Learned estimates of DFT results for possibly hypothetical materials (not calculations).

Calculations on C₂₆H₃₂N₂S₁₃ (C2) with ML-r2SCAN+rVV10 shifted to the HSE06 gap yield a V-number of 12.3.
Calculations on CsMoNpO₆ (Imma) with ML-r2SCAN shifted to the HSE06 gap yield a V-number of 8.9.